Estimates, from a fitted model

In SnSe0.64S0.36 the ML-estimated bandgap is 0.9 electronvolts at room temperature.
In Cu2In0.04Ge0.96Se3 the ML-estimated lattice thermal conductivity is 0.72 W/(m K) at room temperature.
In BiRb5O4 the ML-estimated volume per atom is 25 Å³ per atom at room temperature.
In ErScSe3 the ML-estimated bandgap is 1.2 electronvolts at room temperature.
In Al2Co3Ge3O12 the ML-estimated highest phonon frequency is 851 cm-1 at room temperature.
In Lu0.4In1.6O3 the ML-estimated bandgap is 3.6 electronvolts at room temperature.
In YbLa3O6 the ML-estimated volume per atom is 16.4 Å³ per atom at room temperature.
In CdYCsS3 the ML-estimated bandgap is 3.1 electronvolts at room temperature.
In Sm3SiAs the ML-estimated incompressibility is 107 GPa at room temperature.
In C2/m SeP2 the ML-estimated formation enthalpy is -0.41 eV/atom at room temperature.
In Au2Se the ML-estimated incompressibility is 62 GPa at room temperature.
In CsI0.5Br0.5 the ML-estimated incompressibility is 14.4 GPa at room temperature.
In AlLa3As3P the ML-estimated incompressibility is 79 GPa at room temperature.
In Cd3S2Cl2 the ML-estimated H_V is 1.1 gigapascals at room temperature.
In GeBiIr the ML-estimated Debye temperature is 200 K at room temperature.
In Na4MgGe1.75Si0.25Se6 the ML-estimated bandgap is 2.5 electronvolts at room temperature.